N on In's site in InAlN2 (P-4m2) was studied in ML-DD-RSH-CAM (remark: further charges may be stable), where its donor level (+/0) above E_v equals 1.64 eV.
Within ML-r²SCAN with HSE06 band edges, interstitial Co in K2PdS (P63/mmc) (in the growth that favours it most) (remark: further charges may be stable) is found to have a defect formation energy with E_F halfway between the VBM and CBM of 2.02 eV.
In3LiK2F12 (R-3m, rhombohedral) was studied in ML-r²SCAN, where its effective hole mass equals 14.9 m_e.
PtPd6Ni2Cu4Ga3 (P1, triclinic) was studied in ML-r²SCAN, where its E_form equals -0.32 eV per atom.
Within ML-r²SCAN+rVV10, the (010) Sc2Se2S surface (C2/m, monoclinic) is found to have an E_vac − E_VBM of 5.65 eV.
a-SnTeSe (atomic ratio Sn:Te:Se = 3:32:65) was studied in ML-r²SCAN with HSE06's shift (remark: a learned potential made the glass; this method failed a lab check), where its predicted optical band gap (Tauc) equals 0.86 eV.
Within ML-r²SCAN, GaPtHo (Pnma, orthorhombic) is found to have a bulk resistivity at room temperature of 34.5 uOhm cm.
Within ML-r²SCAN, InBiY2O7 (C222_1, orthorhombic) is found to have a predicted electronic band gap of 1.62 eV.